According to an ML model of a dielectric-dependent hybrid + SOC, the LaAl<sub>0.75</sub>Sc<sub>0.25</sub>O<sub>3</sub>/AgTaO<sub>3</sub> heterojunction, (001) orientation, at the in-plane lattice constant of SrTiO<sub>3</sub> (remark: this method failed a lab check) has a hole barrier from the first layer into the second of -0.68 eV.

At the ML-r2SCAN+rVV10 with HSE06 band edges level, F-43m ZnS(110) on P-4m2 AlInP2(001) [zincblende (100)] shows a valence offset (film less substrate) of -0.80 eV.

At the ML-r2SCAN level, Ag<sub>2</sub>La<sub>2</sub>GeSi in P3m1, No. 156 shows an energy of formation of -0.66 eV/atom.

According to ML-r2SCAN, HfCeRbSe<sub>4</sub> in Fmmm, No. 69 has an energy of formation of -1.82 eV/atom.

According to ML-DD-r2SCANH with spin-orbit coupling, Al<sub>28</sub>Ge<sub>8</sub>Sb<sub>14</sub>Se<sub>9</sub> in P2<sub>1</sub>, No. 4 has an estimated band gap of 1.54 eV.

At the ML-r2SCAN+rVV10 level, melt-quenched amorphous 29.9La<sub>2</sub>O<sub>3</sub>-42.9MgO-27.3TiO<sub>2</sub> (mol%) (remark: a learned potential made the glass) shows a density of 5.09 g/cm³.

At the ML-r2SCAN level, PdCsIO<sub>6</sub> in P312, No. 149 (absolute temperature 300 K) shows an isotopically pure lattice thermal conductivity of 6.0 W/(m K).

At the ML-r2SCAN level, DyO(331) surface in Fm-3m, No. 225 shows a work function of 2.80 eV.

At the ML-r2SCAN+U and HSE06 level, Co<sub>2</sub>LiO<sub>4</sub> in I4<sub>1</sub>/amd, No. 141 shows a static permittivity of 9.9.

At the ML-r2SCAN level, Be<sub>2</sub>MgBaH<sub>8</sub> in P-3, No. 147 shows a hole mass of 1.56 m_e.

According to ML-r2SCAN, the LaZn/SiGe(001) interface has an interface energy of -1.02 J/m².

At the ML-r2SCAN level, CaBaLi<sub>2</sub>AsSb in P3m1, No. 156 shows a hole mass of 0.42 m_e.

According to ML-r2SCAN+rVV10, TeH<sub>6</sub>N<sub>3</sub>BF<sub>4</sub> in R3m, No. 160 has a mean electron mass of 1.21 m_e.

At the ML-r2SCAN level, BiAu<sub>5</sub>Pt<sub>6</sub> in Immm, No. 71 shows a shear modulus of 32.0 GPa.

According to ML-r2SCAN+rVV10, the (001) surface of Au4S3 in P21/c (from the bulk band edges) has an ionization energy of 5.91 eV.

At the ML-r2SCAN+rVV10 with HSE06 band edges level, F-43m ZnTe(110) on Pnma CsPbBr3(010) shows a valence offset (film less substrate) of 0.66 eV.

At the ML model of a learned potential level, amorphous Si6Sb5S89 shows a density of 2.14 g/cm³.

According to ML-r2SCAN+rVV10, the Os(0001)/Y<sub>2</sub>Si<sub>2</sub>O<sub>7</sub>(110) (thortveitite structure) interface (remark: this method failed a lab check) has a work of separation of 1.19 J/m².

According to ML-r2SCAN+rVV10, Sn<sub>4</sub>MnTe<sub>5</sub> in I4, No. 79 (remark: without LO-TO splitting) has a top optical phonon of 137 cm-1.

According to ML-r2SCAN on a learned potential's paths, O vacancy (Vac<sub>O</sub>) diffusion in V<sub>2</sub>Ni<sub>6</sub>O<sub>9</sub> in R-3, No. 148 (ion charge: -2, path: the easiest) has a migration barrier of 1.30 eV.

At the ML-r2SCAN with HSE06 band edges level, YSe on 3C-SiC(110) (remark: this method failed a lab check) shows an electron barrier of 0.87 eV.

At the ML-r2SCAN+rVV10 level, melt-quenched amorphous 56.6In<sub>2</sub>O<sub>3</sub>-20.4Al<sub>2</sub>O<sub>3</sub>-23SnO<sub>2</sub> (mol%) (remark: a learned potential made the glass) shows a density of 6.15 g/cm³.

At the ML-r2SCAN level, IrNb<sub>5</sub>Sb<sub>4</sub> in P4/mmm, No. 123 shows a plasma frequency of 4.08 eV.

At the ML-r2SCAN level, amorphous Si72La17Sr11 oxide (remark: a learned potential made the glass) shows an estimated gap with tail states of 4.47 eV.